Calculated results with some random noise added

When substitutional In on the Hf sublattice paired with Sc on the Hf site in monoclinic HfO2 is calculated with approximate HSE06, the (-1/-2) level measured from the valence band maximum is 0.8 eV.
When the F_O-H_i complex in θ-Al2O3 is calculated with approximate HSE06, the binding energy (positive if they attract) (between neutral defects) is 4.19 eV.
We ran approximate HSE06 on F on the C site paired with a P_C substitution in 4H-SiC (remark: at or just beyond a band edge in HSE06) and found that its transition level above valence band (0/-1) is 3.22 eV.